Q: What does ML-r2SCAN+rVV10 give for monoclinic BiIn<sub>3</sub>GeTe<sub>3</sub> [No. 12]?
A: The modulus of rigidity is 17.7 GPa.

Task: estimate the ML-r2SCAN+rVV10 result for orthorhombic BaO<sub>3</sub>(100) [No. 41].
Answer: ionization potential (IP) 4.01 eV

Task: estimate the ML-r2SCAN, quasi-harmonic to first order result for Sr8MgScGaSe2S10 [P1, No. 1].
Answer: average linear CTE at room temperature (r2SCAN) 14.7 ppm/K

Task: estimate the ML-r2SCAN with HSE06 band edges result for substitutional Mg on the Y site in monoclinic Y<sub>2</sub>(CN<sub>2</sub>)<sub>3</sub> [No. 12] (remark: further charges may be stable).
Answer: (0/-) CTL above the VBM 0.95 eV

Q: What does ML-r2SCAN+U give for tetragonal CsCuSnO<sub>4</sub> [No. 82]?
A: The bulk elastic modulus is 33.7 GPa.

Q: What does ML-RPBE give for orthorhombic AuSiSe(001) [No. 62]?
A: The E<sub>ads</sub>(N) from RPBE is 1.76 eV.

Q: What does ML-r2SCAN+U+rVV10 give for MnZn2Ni3F12 [P1] (remark: without LO-TO splitting)?
A: The highest phonon wavenumber at q = 0 (without LO–TO splitting) is 532 cm-1.

Task: estimate the ML-r2SCAN, quasi-harmonic to first order result for trigonal La<sub>2</sub>MoO<sub>6</sub> [No. 147].
Answer: average linear CTE at room temperature (r2SCAN) 13.2 ppm/K

Task: estimate the ML-r2SCAN+rVV10 result for tetragonal Ba<sub>5</sub>ZnI<sub>4</sub> [No. 87].
Answer: enthalpy of formation -1.32 eV per atom

Task: estimate the ML-r2SCAN+rVV10 result for monoclinic Cs<sub>2</sub>KSiI<sub>5</sub> [No. 12].
Answer: hole effective mass 1.45 m_e

Q: What does ML-r2SCAN with HSE06 band edges give for a vacancy on the O sublattice in orthorhombic MgPdP<sub>2</sub>O<sub>7</sub> [No. 74] (in the growth that favours it most) (remark: further charges may be stable)?
A: The midgap formation energy is 2.34 eV.

Q: What does ML-r2SCAN+rVV10 give for tetragonal LaSb<sub>2</sub>Se [No. 129]?
A: The enthalpy of formation is -1.23 eV per atom.

Task: estimate the ML-r2SCAN+U result for tetragonal Ba<sub>5</sub>TbMn<sub>2</sub>Fe<sub>3</sub>O<sub>15</sub> [No. 99].
Answer: modulus of rigidity 80 GPa

Q: What does ML-r2SCAN+rVV10 give for monoclinic H<sub>23</sub>C<sub>25</sub>N<sub>4</sub>Cl<sub>3</sub>O<sub>4</sub> [No. 5]?
A: The predicted band-gap energy is 2.85 eV.

Task: estimate the ML-r2SCAN+rVV10 result for amorphous La58Ni25B17 oxide (remark: a learned potential made the glass).
Answer: E 76 GPa

Q: What does ML-r²SCAN give for tetragonal Ca<sub>6</sub>Mg<sub>2</sub>Sc<sub>3</sub>In<sub>9</sub>Cu<sub>12</sub> [No. 119]?
A: The modulus of rigidity is 29.4 GPa.

Task: estimate the ML-HSE result for monoclinic NiCrO(AsO<sub>4</sub>) [No. 15].
Answer: electronic dielectric constant 4.07

Q: What does ML-r²SCAN give for a-Te–Ti–O–N (34.5 at.% Te, 2.6 at.% Ti, 40.3 at.% O and 22.6 at.% N) (remark: a learned potential made the glass)?
A: The formation energy is -1.06 eV per atom.

Task: estimate the ML-r2SCAN+D4 result for the (11-29) surface of Sb2As2Po3 [R-3m].
Answer: workfunction 4.33 eV

Task: estimate the ML-r2SCAN+rVV10 result for Ge<sub>4</sub>As<sub>2</sub>Te<sub>7</sub>(0001) (R-3m)/Ba<sub>3</sub>As<sub>2</sub>O<sub>8</sub>(0001) (R-3m) (remark: this method failed a lab check).
Answer: work of separation 0.27 J/m²

Task: estimate the ML-r²SCAN result for ZrAu3 [Pmmn].
Answer: bulk elastic modulus 158 GPa

Q: What does ML-r²SCAN give for rhombohedral BaAg<sub>2</sub>In [No. 166]?
A: The ρ(300 K) is 27.8 μΩ-cm.

Task: estimate the ML-r2SCAN+rVV10 result for monoclinic Y<sub>8</sub>Mo<sub>5</sub>Ge<sub>3</sub>S<sub>24</sub> [No. 8].
Answer: modulus of rigidity 33.1 GPa

Task: estimate the ML-HSE result for substitutional Mg on the Ga site in orthorhombic Sr<sub>5</sub>Ga<sub>6</sub>O<sub>14</sub> [No. 36] (remark: further charges may be stable).
Answer: (0/-) CTL above the VBM 0.95 eV